Properties predicted by machine learning for materials that may not exist:

ML-r²SCAN with hybrid band edges predicts that amorphous Al0.8Si0.2O1.6 on single-layer MoTe2 (remark: a learned potential made the glass; this method failed a lab check) has a CBO (Al0.8Si0.2O1.6 relative to MoTe2) of 1.60 eV.
ML-r²SCAN with hybrid band edges gives amorphous La0.7Ta0.3O1.8 on 4H-SiC (remark: a learned potential made the glass; this method failed a lab check) a CBO (La0.7Ta0.3O1.8 relative to 4H-SiC) of 0.40 eV.